{"compound": "rhombohedral NaErS₂", "space_group": "#166", "method": "ML-r2SCAN+rVV10", "remark": "without LO-TO splitting", "maximum zone-center phonon frequency (no LO-TO splitting) [cm-1]": 284}
{"compound": "orthorhombic PtHfO₄", "space_group": "#65", "method": "ML-r2SCAN meta-GGA", "remark": "without LO-TO splitting", "maximum zone-center phonon frequency (no LO-TO splitting) [cm-1]": 770}
{"compound": "triclinic Na₃Li₂Cr₃Co₄O₁₂", "space_group": "#1", "method": "ML-r2SCAN meta-GGA", "remark": "without LO-TO splitting", "maximum zone-center phonon frequency (no LO-TO splitting) [cm-1]": 635}
{"compound": "triclinic FePtO₂", "space_group": "#2", "method": "ML-r2SCAN+U", "remark": "without LO-TO splitting", "maximum zone-center phonon frequency (no LO-TO splitting) [cm-1]": 631}
{"compound": "orthorhombic HfSn₇O₁₆", "space_group": "#71", "method": "ML-HSE06 hybrid DFT", "remark": "without LO-TO splitting", "maximum zone-center phonon frequency (no LO-TO splitting) [cm-1]": 795}
{"compound": "monoclinic bismuth iodide", "space_group": "#12", "method": "ML-r2SCAN+rVV10", "remark": "without LO-TO splitting", "maximum zone-center phonon frequency (no LO-TO splitting) [cm-1]": 139}
{"compound": "monoclinic RaCa₇W₈O₃₂", "space_group": "#5", "method": "ML-r2SCAN meta-GGA", "remark": "without LO-TO splitting", "maximum zone-center phonon frequency (no LO-TO splitting) [cm-1]": 940}
{"compound": "orthorhombic NiTeO₄", "space_group": "#18", "method": "ML-r2SCAN+U", "remark": "without LO-TO splitting", "maximum zone-center phonon frequency (no LO-TO splitting) [cm-1]": 782}
{"compound": "orthorhombic Ag₂ZnO₄", "space_group": "#70", "method": "ML-HSEsol", "remark": "without LO-TO splitting", "maximum zone-center phonon frequency (no LO-TO splitting) [cm-1]": 642}
{"compound": "tetragonal TlLa₅Se₈", "space_group": "#82", "method": "ML-r2SCAN+rVV10", "remark": "without LO-TO splitting", "maximum zone-center phonon frequency (no LO-TO splitting) [cm-1]": 172}
{"compound": "orthorhombic SiO(SO₃)", "space_group": "#62", "method": "ML-r2SCAN meta-GGA", "remark": "without LO-TO splitting", "maximum zone-center phonon frequency (no LO-TO splitting) [cm-1]": 1290}
{"compound": "monoclinic GeSi₃₁O₆₄", "space_group": "#5", "method": "ML-r2SCANh", "remark": "without LO-TO splitting", "maximum zone-center phonon frequency (no LO-TO splitting) [cm-1]": 1299}